# Predictions of a model fitted to DFT for real and hypothetical materials

ScZr7 (Fm-3m) by ML-DFT-r2SCAN → resistivity at 300 K 52 μΩ cm
WRh5Zn4 (P4/mmm, no. 123) by ML-DFT-r2SCAN → resistivity at 300 K 10.1 μΩ cm
SnAg2 (Fm-3m) by ML-PBEsol with spin–orbit coupling → resistivity at 300 K 8.9 μΩ cm
Sr2Hg (I4/mmm, no. 139) by ML-DFT-r2SCAN → resistivity at 300 K 29.1 μΩ cm